These calculated values have been blurred a little, so none is exact

diamond, P-on-C substitution adjacent to P substituting for C | approximate HSE06 (remark: P_C–P_C(0) has rearranged away from the named sites; the host may rearrange around P_C–P_C(0)) | thermodynamic charge transition level (+2/0) from the valence band: 2.85 eV
bixbyite In2O3, 1NN complex of the Mo-on-In substitution with interstitial O | approximate HSE06 | location of ε(+1/0) above the valence band edge: 2.65 eV
4H-SiC (P63mc), C vacancy next to N on the C sublattice | approximate HSE06 | transition level above valence band (+1/0): 1.52 eV
α-quartz SiO2, zirconium at a silicon site paired with an extra, interstitial fluorine atom | approximate HSE06 (remark: Zr_Si–F_i can rearrange into a lower defect) | ε(0/-1) above the valence band maximum: 2.08 eV
HfO2 (Pca21), Y occupying one Hf site in the first coordination shell of Al occupying one Hf site | approximate HSE06 (remark: the host may rearrange around Al_Hf–Y_Hf(+1)) | +1/0 charge-state transition energy above the VBM: 0.2 eV